Surrogate-model predictions

We ran ML-predicted r²SCAN+rVV10 on Fm-3m Au(110) on Pm-3m KMgF3(110) (remark: this method failed a lab check: work of separation) and found that its work of separation is 0.48 J/m2.